Properties predicted by machine learning (not calculations).

[ML-r²SCAN+rVV10] RhMg2Te4 (#12): width of the photon-energy range with hyperbolic dispersion = 0.06 eV
[ML-r²SCAN+rVV10] Y2BiSbTe (C2/m): square root of the mean-square Fermi velocity = 5.1 ×10⁵ m/s
[ML-r²SCAN+U] Ni6B3Te4O6 (#1): effective electron mass in the c direction = 2.2 m₀
[ML-r2SCAN meta-GGA] SrCr3Si (#6): spectral reflectance R(λ) at 550 nm = 46 %
[ML-r²SCAN shifted to the HSE06 gap] Na2DyAg3Te2F16 (#146): refractive index in the long-wavelength limit = 1.60
[ML-r²SCAN+rVV10] fcc Au(111)/α-Ga(100) stack: shortest interatomic distance across the interface = 2.5 Å
[ML-r2SCAN meta-GGA] SrAl2Sn2Ga (P4/mmm): minimum unscreened plasma energy over polarizations = 3.5 eV
[ML-r2SCAN meta-GGA] La2Ir3AuAs4 (#115): reflectivity at the dip wavelength = 37 %
[ML-r2SCAN meta-GGA] Sc10AlSb4Se5 (#12): spectral reflectance R(λ) at 450 nm = 37 %
[ML-r²SCAN+U] Mg3MnO4 (#221): constant-volume specific heat capacity at 298 K = 0.80 J/g·K
[ML-r2SCAN meta-GGA] Y2MoSiO8 (#82): maximum polar LO phonon wavenumber = 991 cm-1
[ML-r²SCAN+rVV10] CeAs3S6 (#60): energy separation to the next valence band of the same spin = 0.00 eV
[ML-r2SCAN meta-GGA] CsPO2NH (R-3m), at 300 K: lattice thermal conductivity at a crystallite size of 100 nm = 0.8 W/(m·K)
[ML-r2SCAN meta-GGA] RbBiO2 (P63/mmc): B/G = 2.2
[ML-r2SCAN meta-GGA] SrMg4Pd3 (P4/mmm): B/G = 2.6
[ML-r2SCAN meta-GGA] Y4Pd2Sn5 (P2/m): lowest plasmon frequency = 13 eV